Throughout this document, values are a machine-learned model's estimates of what the named functional would produce, not calculations or measurements. Some random noise has been added.

Q: What is the ML-HSE06 defect-pair binding energy (all species neutral, positive for attraction) for W occupying one B site and the Fe-on-B substitution in adjacent positions in the bulk hexagonal BN lattice? A: 1.91 eV.
The pairing energy (isolated neutral defects minus neutral pair, positive if bound) for the Ta_Zn substitutional defect immediately neighbouring La on the Zn sublattice in wurtzite ZnO, according to ML-HSE06, is 0.00 eV.
Estimated neutral-state binding energy for substitutional O on the P site next to an interstitial N atom in InP (ML-HSE06): 1.27 eV.
The ML-HSE06 prediction for the defect binding energy (pair and separate parts all uncharged, positive means bound) of a single Ta interstitial paired with the As-on-O substitution at nearest-neighbour distance in BeO (P63mc) is 5.98 eV.
For an extra Ru atom between lattice sites next to the S interstitial in hafnon, HfSiO4, the ML-HSE06 neutral-pair binding energy (positive when the pair is more stable than its separate neutral parts) is 3.7 eV.
Based on ML-r2SCAN, the relaxed work of separation (cost per unit area of detaching the film, with the impurity on the more favourable face) for the Pd(111)/polar orthorhombic hafnia-type HfO2(210) stack with B impurities at 4.4e14 cm⁻² between the layers (remark: not checked against measurements) is estimated at 1.4 J/m².
Within ML-r2SCAN, the relaxed work of separation (impurity left on the energetically preferred surface) for the In(101)/C-ended ζ-Fe2N-type W2C(110) interface after the addition of a sheet density of 8.8e14 F atoms per cm² (remark: not checked against measurements) comes to 0.82 J/m².
For the relaxed separation energy per unit area for Cu(111) in contact with monoclinic tungsten trioxide-type WO3(010) across an interface containing B at 2.7 atoms per nm² (remark: not checked against measurements), the ML-r2SCAN value is 0.4 J/m2.
The ML-HSE06 value of the binding energy (neutral pair relative to its separate neutral parts, positive if bound) for SiGe (F-43m) containing Sc occupying one Si site and Ca substituting for Ge as nearest neighbours is 2.4 eV.
For a single Mo interstitial located at the Si(110)/SrSi boundary (remark: an idealized interface), the segregation energy (final minus initial energy as the dopant leaves the semiconductor interior for the best interface site) expected from ML-r2SCAN is -1.6 eV.
If ML-r2SCAN+rVV10 is used for Ir(111) in contact with MoB2(10-14) (rhombohedral MoB2 structure) across an interface containing N at 2.9 atoms per nm² (remark: this method has passed no lab check, and failed one on pairs that react), the resulting work of separation is about 3.29 J/m².
When a complex of the Sc-on-Si substitution and Sb at a site normally held by Si at nearest-neighbour separation in silicon is treated with ML-HSE06, the pair binding energy (energy of the isolated neutral defects minus that of the neutral pair) is 1.84 eV.
Note on the nearest-neighbour configuration of a single H interstitial and an empty O lattice site in litharge-type SnO: pair binding energy (neutral charge states, negative if unbound) with ML-HSE06 is 1.67 eV.
